ML-PBEsol gives tetragonal Na2K4O (space group I41/acd, tetragonal) an estimated band gap Eg of 0.00 eV.

ML-r2SCAN predicts that orthorhombic CuIn2MoO8 (space group Cmmm, orthorhombic) has an estimated band gap Eg of 0.00 eV.